ML-r²SCAN+rVV10 with HSE06 band edges gives the BeO (11-20) (P6₃mc)/YF₃ (010) (Pnma) interface a valence offset (film less substrate) of 2.6 eV.
ML-r²SCAN+rVV10 with HSE06 band edges predicts that the CaHCl (001) (P4/nmm)/Gd₃BiO₃ (100) (C2/m) interface (remark: 4f levels left out) has a valence offset (film less substrate) of -5.1 eV.
ML-r²SCAN+rVV10 with HSE06 band edges predicts that the Sr₄P₂O (001) (I4/mmm)/WSe₂ (0001) (P6₃/mmc) interface, lattice match 2 has a valence offset (film less substrate) of 0.6 eV.
ML-r²SCAN+rVV10 with HSE06 band edges gives the Mg₂Sn (110) (Fm-3m)/BaNiO₃ (11-20) (P6₃/mmc) interface a valence offset (film less substrate) of 2.9 eV.
ML-r²SCAN+rVV10 with HSE06 band edges predicts that the MgSe₂ (110) (Pa-3)/CaF₂ (111) (Fm-3m) interface has a valence offset (film less substrate) of 5.0 eV.
ML-r²SCAN+rVV10 with HSE06 band edges gives the RbF (100) (Fm-3m)/MgS (110) (F-43m) interface a valence offset (film less substrate) of -2.9 eV.
ML-r²SCAN+rVV10 with HSE06 band edges gives C2/m Al2O3(100) on P3121 Se(10-10) a valence offset (film less substrate) of -2.4 eV.
ML-r²SCAN+rVV10 with HSE06 band edges predicts that the MgS (100) (Fm-3m)/Bi₂SiO₅ (100) (Cmc2₁) interface has a valence offset (film less substrate) of 1.3 eV.
ML-r²SCAN+rVV10 with HSE06 band edges gives the ZnP₂ (001) (P4₃2₁2)/Ga₂O₃ (01-12) (R-3c) interface, lattice match 2 a valence offset (film less substrate) of 2.7 eV.
ML-r²SCAN+rVV10 with HSE06 band edges predicts that the CuGaS₂ (101) (I-42d)/GaAs (100) (F-43m) interface, lattice match 2 has a valence offset (film less substrate) of -0.7 eV.
ML-r²SCAN+rVV10 with HSE06 band edges predicts that the GdScO₃ (100) (Pnma)/CsPbBr₃ (110) (Pm-3m) interface (remark: 4f levels left out) has a valence offset (film less substrate) of -2.2 eV.
ML-r²SCAN+rVV10 with HSE06 band edges predicts that the GaAs (110) (F-43m)/ErAuSn (110) (F-43m) interface (remark: 4f levels left out) has a valence offset (film less substrate) of -0.7 eV.
ML-r²SCAN+rVV10 with HSE06 band edges predicts that the RbH (100) (Fm-3m)/AlP (100) (F-43m) interface has a valence offset (film less substrate) of -1.0 eV.
ML-r²SCAN+rVV10 with HSE06 band edges predicts that P61 In2Se3(10-10) on Pn-3m Cu2O(110), fit 2 has a valence offset (film less substrate) of -0.6 eV.
ML-r²SCAN+rVV10 with HSE06 band edges predicts that the Ca₂SiO₄ (100) (Pnma)/AgInSe₂ (101) (I-42d) interface, lattice match 2 has a valence offset (film less substrate) of -1.8 eV.
ML-r²SCAN+rVV10 with HSE06 band edges predicts that Fm-3m MgO(100) on Fm-3m MgSe(100) has a valence offset (film less substrate) of -1.8 eV.